These calculated values have been blurred a little, so none is exact.

Entry for the complex formed by substitutional Zn on the In site and substitutional Ti on the In site in c-indium sesquioxide (remark: the host may rearrange around Ti_In–Zn_In(+2)): approximate PBE0 charge-state transition level (2+/1+) referenced to the VBM = 0.64 eV.
[approximate r2SCAN+rVV10 with HSE06 band edges] The CBO (film − the substrate) for AlGaAs2(100) [zincblende (110)] on a LaCuOS(102) substrate is about -0.92 eV.
For the ΔE (substituting for In in bulk InP, relative to the main interface site) of iron sitting on aluminum or indium sites where the In0.5Al0.5As layer meets the underlying InP(001) (1.43×10¹⁴ atoms/cm²), approximate HSE06 hybrid DFT yields about 0.05 eV.
For a vacancy of Ti next to interstitial H in tetragonal SrTiO3 (I4/mcm) (remark: sensitive to the host's soft mode; the perfect host can distort, which the reference lacks; v_Ti can rearrange into a lower defect), we find the approximate r2SCAN meta-GGA E_bind (energy released on pairing) for (V_Ti-H_i)³⁻ formed from V_Ti⁴⁻ + H_i¹⁺ to be 1.29 eV.
Here the ΔE_seg (Al0.5Ga0.5As bulk → interface) for boron sitting on aluminum or gallium sites where the Al0.5Ga0.5As layer meets the underlying GaAs(001) (1.56×10¹⁴ atoms/cm²) is given by approximate HSE06 hybrid DFT as -0.06 eV.
The metastable charge-state transition level (3−/4−) under the CBM that approximate HSE06 hybrid DFT assigns to the complex formed by a Sr-site vacancy and substitutional Mg on the Ti site in antiferrodistortive strontium titanium oxide (remark: sensitive to the host's soft mode; the perfect host can distort, which the reference lacks; Mg_Ti–v_Sr(-4) may not be converged) is 2.65 eV.
With the approximate r2SCAN meta-GGA functional, the segregation energy from bulk Ge for P in place of Ge or Si at the interface of Ge on Si0.25Ge0.75(001) (0.79×10¹⁴ per cm²) (remark: the alloy is an ordered stand-in) works out to about 0.04 eV.
Entry for N on O's site next to a vacancy of Zn in InGaZnO4 (P2/m, an ordered alloy) (remark: N_O–v_Zn(-3) can rearrange into a lower defect; N_O–v_Zn can rearrange into a lower defect; at or just beyond a band edge in HSE06): approximate r2SCAN meta-GGA charge-state transition level (2−/3−) referenced to the VBM = 2.0 eV.
For the E_bind (energy released on pairing) for neutral pair from neutral constituents for the complex formed by a N-on-B antisite and substitutional Mg on the B site in h-boron nitride, the approximate HSE06 hybrid DFT value is about 1.8 eV.
The approximate r2SCAN (VASP, on a learned potential's structure, cutoff ev: 450, grain ang: 14, mesh ang: 32, relaxed ang: 10, semicore: True) functional places the segregation energy normalised per defect for a (11-21) grain boundary in Ru with C in hole 1 at -0.58 eV.
Result for Br_i diffusion in zincblende zinc(II) sulfide (1+ charge state), approximate r2SCAN meta-GGA level, three-dimensional migration energy: 0.8 eV.
With the approximate r2SCAN meta-GGA functional, the E_bind (energy released on pairing) for (Ca_Ga-V_Ga)⁴⁻ formed from Ca_Ga¹⁻ + V_Ga³⁻ for Ca on Ga's site next to a vacancy of Ga in wurtzite GaN (P63mc) (remark: Ca_Ga–v_Ga(-4) may not be converged; Ca_Ga–v_Ga can rearrange into a lower defect) works out to -0.93 eV.
At the approximate r2SCAN meta-GGA level, the maximum saddle-point energy of jumps in which the solute moves for V_O-mediated C_O diffusion in rutile stannic oxide (neutral charge state, unpaired electrons: 2) (remark: At the lowest form or the saddle a carrier is only weakly bound, and spreads over much of the supercell) is 1.78 eV.
Approximate r2SCAN+rVV10 work of separation per unit area for BP(110) on top of LaRhO3(100): about 3.1 J/m^2.
The entry for In0.5Ga0.5P on GaAs(001) with F incorporated interstitially at the interface (1.56×10¹⁴ atoms/cm²) records the approximate r2SCAN meta-GGA ΔE_seg (GaAs bulk → interface) as -0.27 eV.
For reference, the approximate r2SCAN (VASP, relaxed, k points: 4) bulk-to-site segregation energy for an atom of carbon inserted among 1 Ti and 3 Si neighbours in a void of the amorphous Ti0.50Si0.50 contact film on Si (sample no. 1, site no. 3) is about -0.17 eV.
For reference, the approximate HSE06 hybrid DFT E_bind (energy released on pairing) for (Li_Zn-Si_Ga)¹⁺ formed from Li_Zn⁰ + Si_Ga¹⁺ for the complex formed by substitutional Si on the Ga site and substitutional Li on the Zn site in InGaZnO4 (indium gallium zinc oxide) (P2/m, No. 10, ordered alloy phase) is about 0.3 eV.
